Surrogate-model predictions

baddeleyite-type hafnium dioxide, (Coᵢ + Sr_Hf) complex by estimated HSE06 (remark: shallow levels aren't counted) → E_c − ε(1+/0) 3.75 eV